Neither calculated nor measured, every value below is a machine-learned model's estimate of what the named method would find. Some random noise has been added.

For the YC2/Ge (111) interface with In occupying one Ge site (remark: an idealized interface), ML-predicted r²SCAN gives the solute segregation energy (energy with the dopant at its preferred interface site less that with it in the semiconductor) as -0.72 eV.
The ML-predicted r²SCAN number for the interfacial segregation energy (energy at the preferred interface site, taking the semiconductor interior as zero) of one Nb atom in an interstitial position at the buried interface of TiCu2Al-covered Si (110) (remark: an idealized interface) is -2.0 eV.
With exchange and correlation described by ML-predicted r²SCAN, the solute segregation energy (energy with the dopant at its preferred interface site less that with it in the semiconductor) for substitutional Te on the Ge site placed at the NiGe (MnP type)-on-Ge (111) interface (remark: an idealized interface) is -2.4 eV.
System: the Ti2Pd3 (relaxed from COD 1522188)/SiGe (110) interface with substitutional Bi (remark: an idealized interface); functional: ML-predicted r²SCAN; dopant segregation energy: -1.2 eV.
Modelling a single Co interstitial at the TiSi/SiGe (110) interface (remark: an idealized interface) with ML-predicted r²SCAN, one finds that the interfacial dopant segregation energy is -3.0 eV.
The ML-predicted r²SCAN number for the segregation energy (energy change on moving the dopant from inside the semiconductor to its most stable interface site) of one H atom in an interstitial position at the Yb (fcc)/Ge (110) interface (remark: an idealized interface) is about -1.07 eV.
Applied to the S-on-Si substitution at the interface of Ge0.3Si0.7O2 on Si (001) (remark: an idealized interface; a learned potential made the glass), ML-predicted r²SCAN gives the segregation energy (best interface site versus semiconductor bulk, negative values favour pile-up) as about -2.52 eV.
In ML-predicted r²SCAN, the best-site segregation energy associated with N substituting for Ge at the boundary between Ge (110) and a film of In (remark: an idealized interface) is -1.3 eV.
As for the Sc interstitial at the interface that Ge (110) forms with Sr5Ge3 (remark: an idealized interface), the bulk-to-interface transfer energy (dopant energy at the best interface site minus that in the semiconductor) with ML-predicted r²SCAN comes out at -2.3 eV.
